# Learned estimates of DFT results for possibly hypothetical materials (not simulated directly)

When Zn2MoO5 [C2/c, No. 15] is calculated with ML-DFT (r2SCAN) (remark: without LO-TO splitting), the maximum zone-center phonon frequency (no LO-TO splitting) is 885 1/cm.
We ran ML-DFT (r2SCAN) on SrCd2P2 [P2, No. 3] (remark: without LO-TO splitting) and found that its maximum zone-center phonon frequency (no LO-TO splitting) is 280 1/cm.
We ran ML-hybrid DFT (HSE06) on NdZn3P3 [P63/mmc] (remark: without LO-TO splitting) and found that its maximum zone-center phonon frequency (no LO-TO splitting) is 364 1/cm.
When CaZrI6 [P-31c, No. 163] is calculated with ML-DFT (r2SCAN) (remark: without LO-TO splitting), the maximum zone-center phonon frequency (no LO-TO splitting) is 226 1/cm.
When AgZnGaSe3 [Cm, No. 8] is calculated with ML-r2SCAN+rVV10 (remark: without LO-TO splitting), the maximum zone-center phonon frequency (no LO-TO splitting) is 269 1/cm.
We ran ML-r2SCANh on Zn12SnSi5O24 [P-1, No. 2] (remark: without LO-TO splitting) and found that its maximum zone-center phonon frequency (no LO-TO splitting) is 1016 1/cm.
When MgNb2F12 [P-1, No. 2] is calculated with ML-r2SCAN+U+rVV10 (remark: without LO-TO splitting), the maximum zone-center phonon frequency (no LO-TO splitting) is 745 1/cm.
We ran ML-r2SCANh on Cu2HgSiS4 [I-42m, No. 121] (remark: without LO-TO splitting) and found that its maximum zone-center phonon frequency (no LO-TO splitting) is 514 1/cm.
When KBiO2 [C2/c, No. 15] is calculated with ML-DFT (r2SCAN) (remark: without LO-TO splitting), the maximum zone-center phonon frequency (no LO-TO splitting) is 539 1/cm.
We ran ML-DFT (r2SCAN) on ZrAl2Hg4Mo2As2O18 [R3, No. 146] (remark: without LO-TO splitting) and found that its maximum zone-center phonon frequency (no LO-TO splitting) is 937 1/cm.
When GaAlSi2As2 [Pmn21, No. 31] is calculated with ML-HSEsol (remark: without LO-TO splitting), the maximum zone-center phonon frequency (no LO-TO splitting) is 466 1/cm.
When KLi2BN2 [I4/mmm, No. 139] is calculated with ML-DFT (r2SCAN) (remark: without LO-TO splitting), the maximum zone-center phonon frequency (no LO-TO splitting) is 1720 1/cm.